Estimated by a model fitted to DFT

| compound | method | remark | result |
|---|---|---|---|
| Immm Ti3B4(001) on Pnnm PtO2(100) | ML-predicted r²SCAN+rVV10 | this method failed a lab check: work of separation | work per unit area to separate the interface into two free surfaces 5.66 J m⁻² |
| Ba (110) deposited on B-type pentoxide-structured Ta$_{2}$O$_{5}$ (100) | ML-predicted r²SCAN+rVV10 | this method failed a lab check: a work of adhesion's change between two substrates | reversible work per unit area to separate the interface into two free surfaces 1.27 J m⁻² |
| Ca (111) deposited on Hf-ended orthorhombic perovskite-structured SrHfO$_{3}$ (010) | ML-predicted r²SCAN+rVV10 | this method failed a lab check: a work of adhesion's change between two substrates | reversible work per unit area to separate the interface into two free surfaces 1.3 J m⁻² |
| FeAl$_{3}$Si$_{2}$ (110)/SrCl$_{2}$ (111) junction | ML-predicted r²SCAN+rVV10 | this method failed a lab check: work of separation | work per unit area to separate the interface into two free surfaces 0.43 J m⁻² |
| Pt$_{3}$Ge (101)/cubic ZnS (110) junction | ML-predicted r²SCAN+rVV10 | this method failed a lab check: work of separation | work per unit area to separate the interface into two free surfaces 1.07 J m⁻² |
| Fm-3m MgO(100) on I4/mmm Ca4Bi2O(001) | ML-predicted r²SCAN+rVV10 | - | work per unit area to separate the interface into two free surfaces 0.47 J m⁻² |
| TbTe (100)/CsAgO (110) junction | ML-predicted r²SCAN+rVV10 | this method failed a lab check: work of separation | work per unit area to separate the interface into two free surfaces 0.56 J m⁻² |
| HfTe$_{2}$ (0001)/ScPt (110) junction | ML-predicted r²SCAN+rVV10 | - | work per unit area to separate the interface into two free surfaces 1.14 J m⁻² |
| W$_{2}$C (101)/LaH$_{2}$ (111) junction | ML-predicted r²SCAN+rVV10 | - | work per unit area to separate the interface into two free surfaces 2.76 J m⁻² |
| Sc (0001) deposited on rhombohedral MoB2-structured MoB$_{2}$ (10$\bar{1}$4) | ML-predicted r²SCAN+rVV10 | this method has passed no lab check, and failed one on pairs that react | reversible work per unit area to separate the interface into two free surfaces 4.25 J m⁻² |
| Bi$_{2}$O$_{2}$Se (101)/ε-GaSe (0001) junction | ML-predicted r²SCAN+rVV10 | - | work per unit area to separate the interface into two free surfaces 0.29 J m⁻² |
| P63/mmc Mg(10-10) on Pnma Sr2Si(010) | ML-predicted r²SCAN+rVV10 | this method failed a lab check: work of separation | work per unit area to separate the interface into two free surfaces 1.16 J m⁻² |
| F-43m CdSe(110) on Pnma CaTiO3(100) | ML-predicted r²SCAN+rVV10 | - | work per unit area to separate the interface into two free surfaces 0.47 J m⁻² |
| RuAl (110) deposited on MnP-structured NiGe (111) | ML-predicted r²SCAN+rVV10 | this method has passed no lab check, and failed one on pairs that react | reversible work per unit area to separate the interface into two free surfaces 3.7 J m⁻² |
| LiPb (10$\bar{1}$1)/Gd$_{2}$Ti$_{2}$O$_{7}$ (100) junction | ML-predicted r²SCAN+rVV10 | this method failed a lab check: work of separation | work per unit area to separate the interface into two free surfaces 1.53 J m⁻² |
| P63/mmc Mo2GaC(0001) on Pnma LaScO3(100) | ML-predicted r²SCAN+rVV10 | this method failed a lab check: work of separation | work per unit area to separate the interface into two free surfaces 2.09 J m⁻² |